Bi2Se2Te [Pnma] / ML-r²SCAN+rVV10 and r²SCAN / hole–LO-phonon Fröhlich coupling α_h 0.87